Machine-learning estimates, not calculations

{"compound": "m-hafnium(IV) oxide", "system": "molybdenum–tungsten defect pair (Mo_Hf–W_Hf)", "method": "estimated DFT-HSE06", "remark": "shallow levels aren't counted", "triple donor level (3+/2+) above E_v [eV]": 2.53}